Ca6Sb2AsP [P21/c, No. 14], Fe dopant on a Ca site (Fe_Ca), in the growth regime where the defect forms most readily by ML-r2SCAN+rVV10 with HSE06 band edges (remark: further charges may be stable) -> ΔEf(q = 0) with the Fermi energy at the VBM 1.97 eV
Zn4Te3Se [P-43m], O on Te's site, in the growth that favours it most by ML-r2SCAN+rVV10 with HSE06 band edges (remark: further charges may be stable) -> ΔEf(q = 0) with the Fermi energy at the VBM 1.28 eV
MgCd3Te4 [Amm2, No. 38], Mn dopant on a Mg site (Mn_Mg), in the growth regime where the defect forms most readily by ML-r2SCAN+rVV10 with HSE06 band edges (remark: further charges may be stable) -> ΔEf(q = 0) with the Fermi energy at the VBM -0.02 eV
SnSi23 [P3m1, No. 156], vacant Si site (Va_Si), in the growth regime where the defect forms most readily by ML-r2SCAN with HSE06 band edges (remark: further charges may be stable) -> ΔEf(q = 0) with the Fermi energy at the VBM 2.99 eV